Estimates from a network trained on simulations for real and hypothetical materials.

According to ML-r²SCAN and r²SCAN+rVV10, the bismuth aluminum telluride BiAl3Te6 (P1, No. 1) has a clamped-ion dielectric permittivity ε(∞) of 8.9.

According to ML-r²SCAN+rVV10, a-Ge29Si36Te35 (remark: a learned potential made the glass) has a mass density of 4.52 g cm⁻³.